According to ML-r²SCAN+rVV10 with HSE06 band edges, bixbyite-type scandium oxide (110) covered by iron (110) has a Φ_Bn of 1.91 eV.